crystal, symmetry, system, method, remark, result
KRb3Cr2Ag2Cl12, P-1, -, ML-r²SCAN, -, shear modulus 9.3 GPa
C2InLiN4, P21/m, -, ML-r²SCAN, -, static permittivity 10.5
Ga7Nd7TiZn8, P4/m, -, ML-r²SCAN, -, phonon-limited resistivity at 300 K 96 μΩ cm
FrNd7PaTe17Tl7 (01-15) surface, R-3m, from the bulk band edges, ML-HSE, 4f levels left out, ionization energy 4.57 eV
Ca3Pd4B4, Immm, (010) surface, ML-r²SCAN, -, surface energy 1.19 J/m2
"a-SiAlOxNy (Si:Al = 55:45, O:N = 53:47)", -, -, ML-r2SCAN+rVV10, a learned potential made the glass, density 2.94 g/cm³
monolayer WSSe (S side down) on Zn(0001), -, -, ML-r2SCAN+rVV10, -, unrelaxed work of separation 0.45 J/m²
Zr10Ti25Zn7, Pbam, -, ML-r²SCAN, -, shear modulus 51 GPa
Sr5Bi3F, I4/mcm, Te on Bi's site, ML-r2SCAN+rVV10 with HSE06 band edges, further charges may be stable, transition level above valence band (+1/0) 0.50 eV
Mg2Be3Zn35Te5Se35, R3m, "neutral Se vacancy, Se-rich", ML-r2SCAN+rVV10, -, defect formation energy 3.62 eV
monolayer arsenene on Cu(100), -, -, ML-r2SCAN+rVV10, -, unrelaxed work of separation 1.23 J/m²
Cu (111)/HfSiO4 (101) (zircon structure) stack, -, -, ML-r2SCAN+rVV10, this method failed a lab check, work of separation 1.09 J/m²
C2CaFeMn (114) surface, I-4m2, -, ML-r²SCAN, -, surface energy 1.51 J/m2
Mo(110) on PdCoO2(01−12) (delafossite structure), -, -, ML-r2SCAN+rVV10, this method failed a lab check, work of separation 3.50 J/m²
Ge2Hf2SbSi, Pmma, -, ML-r²SCAN, -, shear modulus 79 GPa
LuSi on a ZnS (110) substrate, -, -, ML-r²SCAN, -, interface energy -1.15 J/m²
LaNbO3 (110) surface, Pm-3m, -, ML-r2SCAN+rVV10, -, work function 3.12 eV
B2H3IK4Li2O7, P-1, -, ML-r²SCAN, without LO-TO splitting, top optical phonon 3375 cm-1
AuBr4Na5, I4/mmm, -, ML-r2SCAN+rVV10, -, predicted band gap 2.20 eV
AlLa2Zn6, P-3m1, -, ML-r²SCAN, -, plasma frequency 4.00 eV
DyNiSb (110)/Ag2BaSnSe4 (001), -, -, ML-r2SCAN+rVV10 with HSE06 band edges, 4f levels left out, valence offset (film less substrate) 0.10 eV
O5SnSr3, Imma, -, ML-r2SCAN+rVV10, -, predicted band gap 2.89 eV
Ni3Sn4 (100)/ScPtSb (110) stack, -, -, ML-r2SCAN+rVV10 with HSE06 band edges, this method failed a lab check, electron barrier 0.88 eV
LuO3Yb, R-3c, -, ML-r²SCAN, -, hole mass 3.3 m_e